Predictions of a model fitted to DFT for possibly hypothetical materials:

NaTbS2 [R-3m, No. 166] was studied in ML-HSE06, where its Δn equals 0.250.
Within ML-r2SCAN, Sr2LaPt3 [Cmmm, No. 65] is found to have an E_coh (SOC) of 4.70 eV per atom.
Within ML-r2SCAN, Zr3In5 [Cmcm, No. 63] is found to have an abs. cross section per particle volume (small sphere in water, 700–1350 nm) of 4.96 μm²/μm³.
Within ML-r2SCAN+rVV10 and r2SCAN, AgAlTeS [Cc, No. 9] is found to have an average longitudinal optical (LO) phonon energy of 36.1 meV.